Machine-learning estimates for possibly hypothetical materials:

formula, symmetry, method, result
CuZn6Au5, Immm, ML-r2SCAN, resistivity times mean free path along worst axis 10.3 ×10⁻¹⁶ Ω m²
TiNbZn6, "P4/mmm, No. 123", ML-r2SCAN, elastic constant (C11) 186 GPa